Crystal & Space group & System & Method & Remark & Result \\
\hline
monoclinic O$_5$PoSiSr & No. 15 & (001) facet, from the bulk band edges & ML-hybrid DFT (HSE06) & - & ionization potential (IP) 5.8 eV \\
cubic lanthana & Ia$\bar{3}$ & at 300 K & ML-DFT (r2SCAN) & - & monoisotopic lattice thermal conductivity 7 W m⁻¹ K⁻¹ \\
rhombohedral cesium cadmium nitrite & R3 & - & ML-DFT (r2SCAN) & without LO-TO splitting & maximum zone-center phonon frequency (no LO-TO splitting) 1370 cm-1 \\
orthorhombic AsPO$_{5}$ & P2$_{1}$2$_{1}$2$_{1}$ & at 300 K & ML-r2SCAN+U & - & monoisotopic lattice thermal conductivity 10 W m⁻¹ K⁻¹ \\
tetragonal B$_4$Mn$_4$Y & No. 137 & (100) facet & ML-DFT (r2SCAN) & - & surface energy γ 2.4 J m-2 \\
TaNi$_{2}$Te$_{2}$ in bilayer form & - & - & ML-r2SCAN+rVV10 & this method failed a lab check & work of separation W$_{sep}$ 0.37 J m-2 \\
triclinic La$_{3}$Zn$_{9}$CrSi$_{3}$ & P$\bar{1}$ & - & ML-DFT (r2SCAN) & - & E$_{f}$ -0.4 eV per atom \\
interface of GaP$_{0.3125}$Sb$_{0.6875}$ with AlP grown on GaP(001) & - & - & ML-HSE06 with spin–orbit coupling & this method failed a lab check & hole barrier from GaP$_{0.3125}$Sb$_{0.6875}$ into AlP 2.1 eV \\